Machine-learning estimates for possibly hypothetical materials

We ran ML-r²SCAN on Ca3RuC3Ni3 (space group P63/m) and found that its width of the largest phonon bandgap is 350 cm^-1.
When Cu2Mg2O3 (space group Pm) is calculated with ML-r²SCAN, the cohesive energy is 4.68 eV/atom.
We ran ML-r2SCAN shifted to the HSE06 gap on CrSc3N5 (space group I4/mcm) and found that its ordinary-ray index of refraction at a wavelength of 589 nm is 4.04.
When Ni4MgW (space group C2/m) is calculated with ML-r²SCAN, the reflectivity for light of wavelength 633 nm is 55.3 %.
We ran ML-r2SCAN+U on GaCoSrO6 (space group C2) and found that its energy offset of the next same-spin conduction band is 0.12 eV.
When Mg2Co3O8 (space group R-3m) is calculated with ML-r2SCAN+U, the predicted E_g^dir is 1.21 eV.
We ran ML-r²SCAN on InMgLi2 (space group Fm-3m) and found that its minimum unscreened plasma energy over polarizations is 6.46 eV.
When LaRhCo (space group P63/mmc) is calculated with ML-r²SCAN, the interband ε_2 at 5 eV is 7.38.